Rough figures, taken from calculations and perturbed at random

| crystal | symmetry | case | method | remark | result |
|---|---|---|---|---|---|
| wurtzite AlN | - | nearest-neighbor pair of a N_i interstitial and a scandium atom occupying an aluminum site | approximate HSE06 | - | binding energy for Sc_Al(0) + N_i(+2) → Sc_Al–N_i(+2) 0.47 eV |
| monoclinic HfO2 | P21/c | F occupying one O site next to a single O vacancy | approximate HSE06 | at or just beyond a band edge in HSE06 | thermodynamic charge transition level (-2/-3) from the valence band 5.85 eV |
| diamond cubic Si | Fd-3m | substitutional In on the Si site next to substitutional Zn on the Si site | approximate HSE06 | - | energy released by the reaction In_Si(0) + Zn_Si(0) → In_Si–Zn_Si(0) 1.08 eV |
| A-La2O3 | - | complex of Ge on the La sublattice and the Ge_La substitutional defect at nearest-neighbour separation | approximate HSE06 | - | binding energy (positive if they attract) (Ge_La(-1) + Ge_La(-1) → Ge_La–Ge_La(-2)) 0.93 eV |